# ML estimates for materials that may not exist (not calculations)

crystal & theory & remark & valence offset (film less substrate) [eV] \\
\hline
SrS (100) with a SrF₂ (110) overlayer & ML-r2SCAN+rVV10 with HSE06 band edges & - & -4.66 \\
CsH (100) with a Rb₂S (110) overlayer & ML-r2SCAN+rVV10 with HSE06 band edges & - & 0.10 \\
monoclinic Ga₂O₃ (100) with an Y₂O₃ (110) overlayer & ML-r2SCAN+rVV10 with HSE06 band edges & - & 0.49 \\
I-42d AgInSe2(101) on F-43m CdTe(110) & ML-r2SCAN+rVV10 with HSE06 band edges & - & -0.15 \\
FeSe₂ (101) with a Sr₂Nb₂O₇ (010) overlayer & ML-r2SCAN+rVV10 with HSE06 band edges & - & -2.43 \\
GdVO₄ (110) with a hexagonal GaN (101̄0) overlayer & ML-r2SCAN+rVV10 with HSE06 band edges & 4f levels left out & 2.32 \\
Cu₃TaTe₄ (110) with a Gd₂Sn₂O₇ (110) overlayer & ML-r2SCAN+rVV10 with HSE06 band edges & 4f levels left out & -2.75 \\
P21/m Bi2In4S9(001) on P-3m1 MgBr2(0001) & ML-r2SCAN+rVV10 with HSE06 band edges & - & 1.88 \\
cubic ZnS (110) with a K₃As (101̄0) overlayer & ML-r2SCAN+rVV10 with HSE06 band edges & - & 2.72 \\
hexagonal MoTe₂ (0001) with a BaSnO₃ (100) overlayer & ML-r2SCAN+rVV10 with HSE06 band edges & - & -1.29 \\
Cs₂PtCl₆ (110) with an Ag₂BaSnSe₄ (001) overlayer & ML-r2SCAN+rVV10 with HSE06 band edges & - & 2.72 \\
Fm-3m TmN(100) on Fd-3m Ca2Ta2O7(110) & ML-r2SCAN+rVV10 with HSE06 band edges & 4f levels left out & 1.59 \\
ScAlN₂ (110) [wurtzite (10-10)] with a SrNb₂O₆ (010) overlayer & ML-r2SCAN+rVV10 with HSE06 band edges & - & -2.09 \\
LaScO₃ (001) with a cubic ZnS (110) overlayer & ML-r2SCAN+rVV10 with HSE06 band edges & - & 1.36 \\
Bi₂MoO₆ (100) with a P (010) overlayer & ML-r2SCAN+rVV10 with HSE06 band edges & - & 2.88 \\
P63mc MgTe(10-10) on P63/mmc Al5C3N(0001) & ML-r2SCAN+rVV10 with HSE06 band edges & - & -0.04 \\